# Values estimated by a neural network

Crystal	Symmetry	Functional	Imaginary part of the dielectric constant due to interband transitions at 2 eV
orthorhombic Au3La10Pd15Y2	Cmmm, orthorhombic	ML-r²SCAN	14
orthorhombic Ge2NiPd3	Ibam, orthorhombic	ML-r²SCAN	21
monoclinic AuRh6Ti2	C2/m, monoclinic	ML-r²SCAN	39
trigonal Au3Pd2Sb	P-3m1, trigonal	ML-r2SCAN+rVV10	18
monoclinic GePdRhSc2	C2/c, monoclinic	ML-r²SCAN	17
monoclinic Ba3Mg2Pd4	C2/m, monoclinic	ML-r²SCAN	10
tetragonal Bi9Pt2Sr6TiZn16	P4mm, tetragonal	ML-r²SCAN	21
monoclinic AuHf2Mg2	C2/c, monoclinic	ML-r²SCAN	22
Y11Zn3InTe3	Fm-3m	ML-r²SCAN	14
Hf3Ni4Sn3Pd2	P42/mmc	ML-r²SCAN	18
Mg5Ta5Co12Ir8	F-43m	ML-r²SCAN	26
tetragonal TeW	P4/nmm, tetragonal	ML-r2SCAN+rVV10	14
Y4Bi2SbTe	P2/m	ML-r2SCAN+rVV10	10
trigonal GaN2STi4	P-3m1, trigonal	ML-r²SCAN	21
orthorhombic B6Ir8PdZn	Pmmm, orthorhombic	ML-r²SCAN	16
HfV6Rh	P21/m	ML-r²SCAN	27
tetragonal As4Ca2Pt3Rh	P-4m2, tetragonal	ML-r²SCAN	12
monoclinic Au4BGe	C2/c, monoclinic	ML-r²SCAN	21
tetragonal Ni2O7Sr3	I4/mmm, tetragonal	ML-r2SCAN+U	4.8
orthorhombic As2Ir3Sb	Fmm2, orthorhombic	ML-r2SCAN+rVV10	20
orthorhombic CNi2Ta3	Fmm2, orthorhombic	ML-r²SCAN	25
tetragonal Ir2NbRu	P4/mmm, tetragonal	ML-r²SCAN	35
orthorhombic Al2Mo5Zn	Pbam, orthorhombic	ML-r²SCAN	28
cubic LaZn3	Pm-3m, cubic	ML-r2SCAN+rVV10	19
tetragonal MoPtV	I4mm, tetragonal	ML-r²SCAN	38
TiCo5	Cmmm	ML-r²SCAN	31
orthorhombic Ag2Ir2Y5	Cmce, orthorhombic	ML-r²SCAN	16
hexagonal BiO2SV4	P-6m2, hexagonal	ML-r²SCAN	19
orthorhombic AlAu2Se2	Immm, orthorhombic	ML-r²SCAN	5.2
orthorhombic CoSr3	Cmcm, orthorhombic	ML-r2SCAN+rVV10	11
cubic Re7Si6Y4	Im-3m, cubic	ML-r²SCAN	19
CaRh3Mg2	P6/mmm	ML-r²SCAN	15